Task: estimate the ML-r²SCAN result for Ti₃Ga/AlP (110).
Answer: interface energy 0.22 J/m²

Task: estimate the ML-r²SCAN result for Sc₅Si₃/diamond (100).
Answer: interface energy 3.29 J/m²

Task: estimate the ML-r²SCAN result for YPd₃/AlP (110).
Answer: interface energy 0.46 J/m²

Q: What does ML-r²SCAN give for MoIr₃/AlGaN₂ (101̄0)?
A: The interface energy is 2.58 J/m².

Task: estimate the ML-r²SCAN result for NbO/InAlAs₂ (001).
Answer: interface energy -0.57 J/m²

Task: estimate the ML-r²SCAN result for Ta/InAlP₂ (110).
Answer: interface energy -0.06 J/m²

Task: estimate the ML-r²SCAN result for RhSn/ZnO (0001).
Answer: interface energy 1.30 J/m²

Task: estimate the ML-r²SCAN result for PtSn₂/Si (100), with Se segregated at the interface.
Answer: interface energy 0.59 J/m²

Task: estimate the ML-r²SCAN result for Rh₂Si/CdSe (0001).
Answer: interface energy 1.18 J/m²

Q: What does ML-r²SCAN give for Ni3Si on 4H-SiC(000-1)?
A: The interface energy is 1.51 J/m².

Q: What does ML-r²SCAN give for NbRh/BeTe (110)?
A: The interface energy is 0.78 J/m².

Q: What does ML-r²SCAN give for CoGa3 on c-BN(001)?
A: The interface energy is 4.33 J/m².

Task: estimate the ML-r²SCAN result for V₃Si/GaN (101̄0).
Answer: interface energy 1.52 J/m²

Task: estimate the ML-r²SCAN result for IrSi/diamond (100).
Answer: interface energy 3.97 J/m²

Q: What does ML-r²SCAN give for Re/InGaP₂ (001)?
A: The interface energy is 1.02 J/m².

Q: What does ML-r²SCAN give for Zn on SiGe(001)?
A: The interface energy is 0.78 J/m².

Q: What does ML-r²SCAN give for ZrGe2 on H-terminated diamond(111)?
A: The interface energy is 0.25 J/m².

Task: estimate the ML-r²SCAN result for Ni₃Sb/AlGaAs₂ (001).
Answer: interface energy 0.80 J/m²

Task: estimate the ML-r²SCAN result for CoSi on 6H-SiC(000-1).
Answer: interface energy 2.14 J/m²

Q: What does ML-r²SCAN give for Er/6H-SiC (0001)?
A: The interface energy is 0.65 J/m².

Task: estimate the ML-r²SCAN result for Nb₅Si₃/Ga₂AsP (001).
Answer: interface energy 1.04 J/m²

Q: What does ML-r²SCAN give for V₃Ir/4H-SiC (0001̄)?
A: The interface energy is 2.07 J/m².

Q: What does ML-r²SCAN give for TiAl/Si (100), with Te segregated at the interface?
A: The interface energy is 0.62 J/m².

Task: estimate the ML-r²SCAN result for Mo₃Ga/ZnO (0001̄).
Answer: interface energy 0.73 J/m²